According to ML-DFT-PBEsol, the (100) surface of ZrC (Fm-3m) has an electron work function of 4.18 eV.